Approximate values from a learned model for known or invented materials

formula  space group  case  functional  remark  charge-state transition level (+1/0) referenced to the VBM [eV]
Er3PaInB5O16  P-1  N on O's site  ML-hybrid DFT (HSE06)  further charges may be stable; 4f levels left out  1.26